Estimates from a network trained on simulations for known or invented materials (not calculations).

| formula | space group | method | workfunction [eV] |
|---|---|---|---|
| monoclinic RhNi3Ga3Zn2Sr14(1 0 0) | P21/m, monoclinic | ML-r2SCAN+rVV10 | 2.69 |